Estimates, from a fitted model

# ML-estimated highest phonon frequency [cm^-1]; ML-estimated Young's modulus E [GPa]; ML-estimated enthalpy of formation [eV/atom]; ML-estimated linear thermal expansivity [10⁻⁶/K]; ML-estimated thermal conductivity κ [W/mK]
Al0.8Ga0.2H3 = 2078, 65, 0.01, 11.3, 6.5
Na2Mg3Fe2P4 = 394, 70, -0.64, 18.0, 3.76
NaEu(MoO4)2 = 929, 88, -2.51, 10.3, 2.98
La3W(BrO2)3 = 759, 101, -3.02, 13.6, 1.41
Gd2Mn3Ge2PbO12 = 814, 128, -2.44, 7.7, 1.89
PrNa3Bi2 = 178, 46.7, -0.68, 23.9, 1.31
Al4Bi2S3.6O5.4 = 777, 110, -2.03, 10.0, 2.73
Ba2NiO3PSc = 615, 112, -2.59, 13.6, 5.7